| Formula | Space group | Functional | Remark | Predicted band gap [eV] |
|---|---|---|---|---|
| Ti4SiAs7 | P-3m1 | ML-r²SCAN | - | 0.0 |
| Al3C | P2_1/c | ML-r²SCAN | - | 0.0 |
| SrCa2SnSe4 | P2/c | ML-r2SCAN+rVV10 | - | 2.1 |
| Sr2MgCu4As3 | P-62m | ML-r²SCAN | - | 0.0 |
| Ag2CoCrO4 | P2/m | ML-r2SCAN+U | - | 1.3 |
| Rb2YPuO6 | Fm-3m | ML-r2SCAN+U | - | 2.1 |
| ZrW8In | P4/nmm | ML-r²SCAN | - | 0.0 |
| Cs2Ag2GeF12 | C2/m | ML-r²SCAN | - | 1.3 |
| Ca2Al3Ga4P | P-4m2 | ML-r²SCAN | - | 0.0 |
| Ho3ErCu2Rh4 | P-42m | ML-r²SCAN | 4f levels left out | 0.0 |
| TlIn2NpI6 | R3 | ML-r2SCAN+U+rVV10 | - | 2.1 |
| BaCaTi2O6 | Amm2 | ML-r2SCAN+rVV10 | - | 2.6 |